Predictions of a model fitted to DFT (not simulated directly):

Compound; Method; Remark; Electron injection barrier [eV]
aluminum nitride (0001̄)–scandium dihydride interface; ML-r²SCAN with HSE06 band edges; this method failed a lab check; 2.23